Estimates, from a fitted model

# ML-estimated bulk modulus [GPa]; ML-estimated atomic volume [Å³]
KMgH$_{2}$C$_{3}$O$_{7}$ 36 11.38
CsSb3 12 43.1
Co$_{4}$SiC$_{4}$ 220 9.19
lanthanum orthoantimonate 110 14.29
KCaICl$_{2}$ 20 32.3
NdSi4Rh4 180 15.48
Y$_{2}$CO$_{4}$ 120 13.29
niobium monotelluride 100 21.6
Ag$_{2}$ReO$_{3}$ 110 13.24
FeCo0.05Te 34 21.1
Sr$_{2}$Zn$_{3}$GaO$_{8}$ 110 13.09
PrNaO3 75 14.30
ZnGaAsS 75 21.3
Er$_{0.9}$Dy$_{0.1}$Si$_{1.67}$ 100 18.65
Co$_{4}$GeC$_{4}$ 210 9.52
Ba$_{3}$I$_{2}$BrF$_{3}$ 37 27.4